Rough figures, taken from calculations and perturbed at random.

Based on approximate PBE0, the binding energy (positive if they attract) (La_Hf(0) + Sn_Hf(0) → La_Hf–Sn_Hf(0)) for a Sn–La defect pair (Sn_Hf–La_Hf) in baddeleyite-type HfO2 is estimated at 0.3 eV.
Note that the approximate r²SCAN segregation energy per defect for a Σ19(331) grain boundary in Cu with substitutional S at the loose site is about -0.45 eV.
If you need the energy relative to the main interface site (in place of Ga, in the first atomic layer of GaAs) for a substitutional Sc impurity (Al or Ga site) at the Al0.25Ga0.75As/GaAs(001) interface (1.56×10¹⁴ cm⁻²), approximate HSE gives -0.02 eV.
Estimated metastable transition level above valence band (-2/-3) for a Ti–F defect pair (Ti_Hf–F_O) in HfSiO4 (I41/amd) (approximate r²SCAN): 5.5 eV.
Approximate HSE | migration of the Si interstitial in zinc-blende InP (F-43m, q=+2) | migration barrier (in all three dimensions) | 1.52 eV
For a system consisting of a Li–Mn defect pair (Li_i–Mn_Ga) in alpha-GaN, the approximate HSE transition level above valence band (+1/0) is 0.81 eV.
The approximate r2SCAN+rVV10 with HSE06 band edges functional places the hole barrier from the lower sheet into the upper for InOBr on HfNCl (remark: this method failed a lab check: barrier for holes) at about -0.08 eV.
The approximate HSE migration barrier (in all three dimensions) for Zn-vacancy-assisted migration of Zn-site Ti in zinc-blende ZnS (F-43m, q=0) is 1.6 eV.
